Surrogate-model predictions for real and hypothetical materials (not simulated directly)

ML-r2SCAN with HSE06 band edges predicts that La on Ba's site in BaLa2CaO5 (I4/mcm) (in the growth that favours it most) (remark: further charges may be stable) has a defect formation energy at mid-gap of -0.97 eV.

ML-DFT (r2SCAN) gives AlRh5(110) surface (C2/m, #12) a WF of 4.69 eV.

ML-DFT (r2SCAN) gives HoCu2PtGa3Ge2 (Amm2) a modulus of rigidity of 42.6 GPa.

ML-DFT (r2SCAN) gives AgMoZn2 (P4/mmm, #123) a bulk modulus B of 144 GPa.